ML-r2SCAN+rVV10 gives a TiSe<sub>2</sub> contact to ML GeSe a work of separation without relaxation of 0.34 J/m². ML-r2SCAN+rVV10 gives a Pb (100) contact to ML α-In<sub>2</sub>Se<sub>3</sub> (octahedral In down) a work of separation without relaxation of 0.48 J/m². ML-r2SCAN+rVV10 predicts that a VSe<sub>2</sub> contact to ML α-In<sub>2</sub>Se<sub>3</sub> (octahedral In down) has a work of separation without relaxation of 0.25 J/m². ML-r2SCAN+rVV10 predicts that a TaN (110) contact to ML WSe<sub>2</sub> has a work of separation without relaxation of 1.20 J/m². ML-r2SCAN+rVV10 gives a Sb (01-12) contact to ML MoS<sub>2</sub> a work of separation without relaxation of 0.36 J/m². ML-r2SCAN+rVV10 gives an Os (0001) contact to ML Bi<sub>2</sub>Se<sub>3</sub> a work of separation without relaxation of 2.55 J/m². ML-r2SCAN+rVV10 gives monolayer MoS2 on HfN(100) a work of separation without relaxation of 1.52 J/m². ML-r2SCAN+rVV10 gives an Os (0001) contact to ML BiOCl a work of separation without relaxation of 0.46 J/m².